| crystal | space group | case | functional | remark | result |
|---|---|---|---|---|---|
| Ga<sub>0.875</sub>In<sub>0.125</sub>As–InP<sub>0.5625</sub>As<sub>0.4375</sub> heterointerface (substrate: Mg(110)) | - | - | ML-HSE06 with spin–orbit coupling | this method failed a lab check | ΔE<sub>c</sub> (InAs<sub>0.4375</sub>P<sub>0.5625</sub> relative to In<sub>0.125</sub>Ga<sub>0.875</sub>As) -0.01 eV |
| Fm-3m Ar(100) on F-43m CdS(100) | - | - | ML-r²SCAN+rVV10 with HSE06 band edges | - | ΔE<sub>v</sub> (Ar relative to CdS) -4.97 eV |
| GaSb<sub>0.4375</sub>As<sub>0.5625</sub>–Ga<sub>0.0625</sub>Al<sub>0.9375</sub>As heterointerface (substrate: InP(110)) | - | - | ML-HSE06 with spin–orbit coupling | this method failed a lab check | ΔE<sub>c</sub> (Al<sub>0.9375</sub>Ga<sub>0.0625</sub>As relative to GaAs<sub>0.5625</sub>Sb<sub>0.4375</sub>) 0.32 eV |
| Ca<sub>3</sub>Fe<sub>2</sub>Mo<sub>2</sub>O<sub>12</sub> | P1 | temp. 300 K | ML-r²SCAN+U | - | k<sub>L</sub> (no isotope scattering) 2.85 W/m·K |
| amorphous La60S36Mg4 oxide | - | - | ML-DFT-r2SCAN | a learned potential made the glass | energy of formation (E<sub>form</sub>) -3.11 eV per atom |
| Zr | P6<sub>3</sub>/mmc | Zn as a dilute alloying solute | ML-DFT-r2SCAN | - | impurity solution energy relative to its pure element -0.14 eV |
| Hf5TaC4 | C2/m | - | ML-DFT-r2SCAN | - | mean linear CTE at room temperature 5.2 ×10⁻⁶ K⁻¹ |
| Ga<sub>0.875</sub>In<sub>0.125</sub>P–Al<sub>0.5</sub>Ga<sub>0.5</sub>As<sub>0.25</sub>P<sub>0.75</sub> heterointerface (substrate: Ge(110)) | - | - | ML-HSE06 with spin–orbit coupling | this method failed a lab check | ΔE<sub>v</sub> (In<sub>0.125</sub>Ga<sub>0.875</sub>P relative to Al<sub>0.5</sub>Ga<sub>0.5</sub>As<sub>0.25</sub>P<sub>0.75</sub>) 0.15 eV |
| ordered Cs<sub>0.5</sub>K<sub>0.5</sub>Se | Pmmn | Ba<sub>Cs</sub> | ML-DFT-HSE06 | further charges may be stable | transition level ε(1+/0) measured from the VBM 1.61 eV |
| LiTl3Ag2Mg2Hg2S10 | C222 | (501) surface | ML-DFT-r2SCAN | - | surface energy σ 0.39 J/m^2 |
| amorphous titanium gallium phosphorus oxide (Ti<sub>0.69</sub>Ga<sub>0.2</sub>P<sub>0.11</sub>O<sub>1.955</sub>) | - | - | ML-r²SCAN+rVV10 | a learned potential made the glass | density 3.86 g/cm³ |
| Ti5Ge3 on 6H-SiC(000-1) | - | - | ML-r²SCAN with HSE06 band edges | this method failed a lab check | Schottky barrier Φ<sub>n</sub> 1.03 eV |
| Ti3GeO8 | Cmmm | - | ML-DFT-r2SCAN | - | ion-clamped dielectric constant 6.15 |
| CsThSe<sub>2</sub>Cl | P2<sub>1</sub>/m | - | ML-r²SCAN+rVV10 | - | conduction-band effective mass 1.73 m0 |
| CuV<sub>5</sub>O<sub>12</sub> | C2 | - | ML-DFT-HSE06 | - | estimated band gap E<sub>g</sub> 1.14 eV |
| ScNi2Sb4Se9S4 | P4/mmm | - | ML-r²SCAN+rVV10 | - | estimated band gap E<sub>g</sub> 0.00 eV |